Ag1 Ga2 Zr2 (P4/mbm, No. 127) by ML-r2SCAN (remark: probably metallic, and in good metals electrons carry most of the heat) → κL,min 0.92 W/(m K)
As3 Ce4 N4 P1 (Pm, No. 6) by ML-r2SCAN → κL,min 0.831 W/(m K)
Ga1 Pa2 Se1 (Cmcm, No. 63) by ML-r2SCAN (remark: probably metallic, and in good metals electrons carry most of the heat) → κL,min 0.564 W/(m K)
P3 Sc4 Te1 (Cmmm, No. 65) by ML-r2SCAN+rVV10 (remark: probably metallic, and in good metals electrons carry most of the heat) → κL,min 1.08 W/(m K)
Ga3 Na1 Pt1 Sr2 (Cmcm, No. 63) by ML-r2SCAN (remark: probably metallic, and in good metals electrons carry most of the heat) → κL,min 0.478 W/(m K)
ordered Ba₃.₇₅Sr₁.₂₅Ge₃ (Cm, No. 8) by ML-r2SCAN → κL,min 0.343 W/(m K)
La4 Sb8 W3 (I4̄2m, No. 121) by ML-r2SCAN+rVV10 (remark: probably metallic, and in good metals electrons carry most of the heat) → κL,min 0.528 W/(m K)
Au9 Sr1 Zn2 (I4₁/amd, No. 141) by ML-r2SCAN (remark: probably metallic, and in good metals electrons carry most of the heat) → κL,min 0.419 W/(m K)
ordered Mg₀.₂₅Zn₀.₇₅Rh (I4/mmm, No. 139) by ML-r2SCAN (remark: probably metallic, and in good metals electrons carry most of the heat) → κL,min 1.09 W/(m K)
Ag2 Cu1 Sr3 (P4mm, No. 99) by ML-r2SCAN+rVV10 (remark: probably metallic, and in good metals electrons carry most of the heat) → κL,min 0.386 W/(m K)
P2 Sn2 Ta1 Ti1 (P4mm, No. 99) by ML-r2SCAN (remark: probably metallic, and in good metals electrons carry most of the heat) → κL,min 0.86 W/(m K)
ZrCoNi6P4 (C2/m) by ML-r2SCAN (remark: probably metallic, and in good metals electrons carry most of the heat) → κL,min 1.45 W/(m K)